Learned estimates of DFT results for materials that may not exist

With ML-DFT (r2SCAN), we obtain for Au5 Ba1 La2 Sb1 Zn6 [I4̄3m] a plasma frequency of 2.88 eV.
Calculations on Al4 La2 Pb1 Pt3 Sn1 Th1 [P31m] with ML-DFT (r2SCAN) yield a formation energy of -0.96 eV per atom.
Calculations on antisite Tl on the Cd sublattice in Cd1 Te2 Tl2 [P2₁/c] with ML-DD-RSH-CAM (remark: further charges may be stable) yield a transition level above valence band (0/-1) of 0.26 eV.
Calculations on Al0.6875Ga0.3125As0.6875P0.3125/Hg0.3125Zn0.5625Mg0.125S0.3125Se0.6875 on AlAs0.625P0.375(001) with ML-HSE06 + SOC (remark: this method failed a lab check) yield a hole barrier from the first layer into the second of 0.32 eV.
Calculations on Sr5Si3 on GaAs(001) with ML-r2SCAN with HSE06 band edges (remark: this method failed a lab check) yield an electron barrier of 0.54 eV.
Calculations on the AlAs–In₀.₃₁₂₅Al₀.₆₂₅Ga₀.₀₆₂₅As₀.₃₇₅Sb₀.₆₂₅ heterointerface, coherently strained to (110)-oriented GaAs with ML-HSE06 + SOC (remark: this method failed a lab check) yield a hole barrier from the first layer into the second of -1.28 eV.
Calculations on the (101) surface of NbMoIr2 [P4/mmm] with an ML model of the study of adsorption in HSE06 (starting from r2SCAN+rVV10's structures) yield an adsorption energy of O by HSE06 of -1.47 eV.
Calculations on Ba8 Bi3 Se15 Tb4 Te8 Y3 [P1̄] with ML-DFT (r2SCAN) (remark: 4f levels left out) yield an estimated band gap of 1.68 eV.